Task: estimate the ML-r2SCAN+rVV10 result for Pd(001) bonded to KBr(001) (remark: this method failed a lab check).
Answer: ideal work of separation 0.66 J/m^2

Q: What does an ML model of the study of adsorption in HSE06 (starting from r2SCAN's structures) give for the (100) surface of Cr2TaO3 (P4/mmm)?
A: The DFT-HSE06 adsorption energy of atomic hydrogen is -0.72 eV.